Surrogate-model predictions

Mo substituting for Zn immediately neighbouring the Be-on-Zn substitution in wurtzite ZnO [P63mc] was studied in estimated HSE06 (remark: shallow levels aren't counted), where its ε(+2/+1) measured down from the conduction band edge equals 0.65 eV.
Within estimated HSE06, the nearest-neighbour configuration of an extra Be atom between lattice sites and S at a site normally held by O in monoclinic ZrO2 (remark: shallow levels aren't counted) is found to have a +8/+6 thermodynamic level below the CBM of 4.5 eV.